Within ML-r²SCAN+rVV10 with HSE06 band edges, the WSi2N4 monolayer/NbC(100) interface (remark: this method failed a lab check) is found to have an n-type Schottky barrier of 0.5 eV.
Within ML-r²SCAN with HSE06 band edges, PdTe on F-terminated diamond(111) (remark: this method failed a lab check) is found to have an n-type Schottky barrier of 1.3 eV.
Within ML-r²SCAN+rVV10, Pm-3m TbMg(100) grown on Fm-3m SrO(100), fit 2 (remark: this method failed a lab check) is found to have a work of interfacial separation of 1.0 J/m2.
Within ML-r²SCAN+rVV10, Fm-3m Au(110) on R-3m Bi2Te2Se(0001) (remark: this method failed a lab check) is found to have a work of interfacial separation of 0.8 J/m2.